Estimated by a model fitted to DFT

## Al(111)–NbN(110) interface
estimated r2SCAN+rVV10 results
remark: this method has passed no lab check, and failed one on pairs that react
separation work: 3.2 J/m²

## tetragonal CoSn2(100)/cubic Fe(110)
estimated r2SCAN+rVV10 results
ideal work of separation (W_sep): 2.41 J/m²

## tetragonal Hf3Ge(100)/hcp Os(10-10)
estimated r2SCAN+rVV10 results
ideal work of separation (W_sep): 5.15 J/m²

## cubic LaPt2(110)/α-Al(100)
estimated r2SCAN+rVV10 results
ideal work of separation (W_sep): 2.98 J/m²

## P63/mmc TiSe(10-10) on I4/mmm Tb2O2Te(102)
estimated r2SCAN+rVV10 results
remark: this method failed a lab check: work of separation
ideal work of separation (W_sep): 0.7 J/m²

## Fm-3m LaSe(100) on Pm-3m NbO(100)
estimated r2SCAN+rVV10 results
ideal work of separation (W_sep): 2.29 J/m²

## cubic LiI(111)/cubic AlSb(111)A
estimated r2SCAN+rVV10 results
ideal work of separation (W_sep): 0.55 J/m²

## rhombohedral KSmS2(10-14)/orthorhombic CsPbBr3(010)
estimated r2SCAN+rVV10 results
ideal work of separation (W_sep): 0.6 J/m²

## tetragonal AlGaAs2(112) [zincblende (110)]/tetragonal ZnSiAs2(110)
estimated r2SCAN+rVV10 results
ideal work of separation (W_sep): 1.82 J/m²

## monoclinic ZrO2(11-1)/rhombohedral AgInO2(01-12)
estimated r2SCAN+rVV10 results
ideal work of separation (W_sep): 1.46 J/m²

## NaCl-type TbTe(100)/monoclinic TiO(201)
estimated r2SCAN+rVV10 results
ideal work of separation (W_sep): 1.77 J/m²

## cubic Si(110)/cubic Cu3VS4(110)
estimated r2SCAN+rVV10 results
ideal work of separation (W_sep): 1.31 J/m²

## tetragonal Ti5Se4(110)/orthorhombic Cu3Sn(001)
estimated r2SCAN+rVV10 results
ideal work of separation (W_sep): 1.05 J/m²

## Ru(0001)–KMgF3(110) interface
estimated r2SCAN+rVV10 results
remark: this method failed a lab check: a work of adhesion's change between two substrates
separation work: 0.64 J/m²

## B2 TiTc(110)/cubic LaPd3(110)
estimated r2SCAN+rVV10 results
ideal work of separation (W_sep): 3.94 J/m²

## rhombohedral BaGeF6(11-20)/trigonal CaMg2Bi2(0001)
estimated r2SCAN+rVV10 results
ideal work of separation (W_sep): 0.58 J/m²

## CsCl-type HoHg(100)/tetragonal NbP(001)
estimated r2SCAN+rVV10 results
ideal work of separation (W_sep): 3.46 J/m²

## trigonal SrMg2Sb2(10-11)/orthorhombic Ta3N5(001)
estimated r2SCAN+rVV10 results
ideal work of separation (W_sep): 1.23 J/m²

## B2 TiRe(100)/cubic NiAl(110)
estimated r2SCAN+rVV10 results
ideal work of separation (W_sep): 4.21 J/m²

## wurtzite-derived Zn2PN3(100)/orthorhombic YFeO3(110)
estimated r2SCAN+rVV10 results
ideal work of separation (W_sep): 1.72 J/m²

## tetragonal Ti5Se4(100)/orthorhombic CaSO4(001)
estimated r2SCAN+rVV10 results
remark: this method failed a lab check: work of separation
ideal work of separation (W_sep): 0.31 J/m²

## tetragonal Si3Ge(110) [diamond structure (100)]/rhombohedral LaAlO3(01-12)
estimated r2SCAN+rVV10 results
ideal work of separation (W_sep): 2.2 J/m²

## orthorhombic NiSi(001)/hexagonal Ho(0001)
estimated r2SCAN+rVV10 results
ideal work of separation (W_sep): 3.67 J/m²

## α-Ta(100)/monoclinic In2Ge2O7(010)
estimated r2SCAN+rVV10 results
remark: this method failed a lab check: work of separation
ideal work of separation (W_sep): 3.11 J/m²

## orthorhombic PdGe(111)/hexagonal Mg(10-10)
estimated r2SCAN+rVV10 results
ideal work of separation (W_sep): 2.25 J/m²

## F-43m AlP(110) on P6/mmm Li3N(10-10)
estimated r2SCAN+rVV10 results
ideal work of separation (W_sep): 1.57 J/m²

## tetragonal MnIr(112)/D03 LaMg3(100)
estimated r2SCAN+rVV10 results
ideal work of separation (W_sep): 3.15 J/m²

## fcc Pd(100)/monoclinic InGa3N4(010) [wurtzite (11-20)]
estimated r2SCAN+rVV10 results
remark: this method failed a lab check: work of separation
ideal work of separation (W_sep): 2.57 J/m²

## C49 ZrSi2(001)/trigonal Si3N4(10-10)
estimated r2SCAN+rVV10 results
remark: this method failed a lab check: work of separation
ideal work of separation (W_sep): 2.31 J/m²

## cubic LaRh2(100)/hexagonal ScB2(11-20)
estimated r2SCAN+rVV10 results
ideal work of separation (W_sep): 3.94 J/m²

## F-43m AlP(110) on R-3m NaScO2(0001)
estimated r2SCAN+rVV10 results
ideal work of separation (W_sep): 0.5 J/m²

## orthorhombic W2C(101)/cubic HfO2(111)
estimated r2SCAN+rVV10 results
remark: this method failed a lab check: work of separation
ideal work of separation (W_sep): 1.93 J/m²